Surrogate-model predictions

Na(110)/bixbyite-structured In2O3(110) by ML-r²SCAN+rVV10 (remark: this method failed a lab check: a work of adhesion's change between two substrates) → ideal work of separation (W_sep) 1.7 J m⁻²
I-42d CuAlS2(110)/Fm-3m Li2Te(110) interface by ML-r²SCAN+rVV10 → separation work 0.5 J m⁻²
Pnma TaVO5(010)/P-3m1 CaZn2P2(0001) interface by ML-r²SCAN+rVV10 → separation work 0.6 J m⁻²
R-3c Ga2O3(01-12)/Pmc2_1 AlInN2(010) [wurtzite (10-10)] interface by ML-r²SCAN+rVV10 → separation work 1.6 J m⁻²
I4/mmm TiAl3(001)/I-42d CuInTe2(001) interface by ML-r²SCAN+rVV10 (remark: this method failed a lab check: work of separation) → separation work 2 J m⁻²
P6/mmm NbAu2(11-20)/Cmc2_1 Sr2Nb2O7(010) interface by ML-r²SCAN+rVV10 (remark: this method failed a lab check: work of separation) → separation work 1.3 J m⁻²
F-43m GaP(111)B/Fm-3m Cs2TeCl6(111) interface by ML-r²SCAN+rVV10 → separation work 0.4 J m⁻²
Cmcm InPO4(011)/I4/mmm BaO2(001) interface by ML-r²SCAN+rVV10 → separation work 0.6 J m⁻²
Fd-3m LaRu2(110)/P4/nmm BiOF(001) interface by ML-r²SCAN+rVV10 (remark: this method failed a lab check: work of separation) → separation work 1.4 J m⁻²
Rh(001)/BeAl2O4(100) by ML-r²SCAN+rVV10 (remark: this method failed a lab check: a work of adhesion's change between two substrates) → ideal work of separation (W_sep) 2 J m⁻²
Fm-3m Co2FeAl(110)/Pnnm RuAs2(010) interface by ML-r²SCAN+rVV10 (remark: this method failed a lab check: work of separation) → separation work 3 J m⁻²
Fm-3m YP(100) on C2/m As2Te3(001) by ML-r²SCAN+rVV10 (remark: this method failed a lab check: work of separation) → separation work 0.6 J m⁻²
Im-3m Mo(100)/I4/mcm Hf2Si(101) interface by ML-r²SCAN+rVV10 → separation work 4.8 J m⁻²
P4/mmm CuAu(101) on I-42d AgAlTe2(110) by ML-r²SCAN+rVV10 (remark: this method failed a lab check: work of separation) → separation work 1.3 J m⁻²
P-3m1 MgI2(0001)/I4/mmm La2O2Te(101) interface by ML-r²SCAN+rVV10 → separation work 0.2 J m⁻²
Pt(001) on Ti-ended Ti5Si3(0001) (Mn5Si3 structure) by ML-r²SCAN+rVV10 (remark: this method has passed no lab check, and failed one on pairs that react) → ideal work of separation (W_sep) 5.9 J m⁻²